A fitted model's guesses for known or invented materials (not simulated directly).

[ML-r2SCAN+rVV10] Cr(110)–BP(110) interface (remark: this method failed a lab check): reversible work per unit area to separate the interface into two free surfaces = 3.42 J m-2
[ML-r²SCAN] CaSn2 [Fm-3m]: estimated energy gap = 0.00 eV
[ML-HSE06 with spin-orbit coupling where it matters, averaged at 300 K, over all directions] Si4GeTe3Se7 [Cc, No. 9], carriers: holes: avg. mh* at the HSE06 level = 1.85 m0
[ML-r2SCAN+rVV10 with HSE06 band edges] cubic ZrRu(110) deposited on hexagonal MoSe2(0001) (remark: this method failed a lab check): n-type SBH = 0.53 eV
[ML-r2SCAN+rVV10] bilayer Cu2Te5 (remark: this method failed a lab check): energy per unit area required to separate the layers = 0.440 J m-2
[ML-r2SCAN+rVV10 with HSE06 band edges] HgAl2Se4 [I-4, No. 82], N_Hg, in the growth environment that most promotes this defect (remark: further charges may be stable): defect formation enthalpy with the Fermi energy at midgap = 3.53 eV
[ML-r2SCAN+rVV10] IrTe2/single-layer ZrNCl: unrelaxed W_sep = 0.22 J m-2
[ML-r2SCAN+rVV10] K4Ag2InAlAs4 [C2/m, No. 12]: G = 16.0 GPa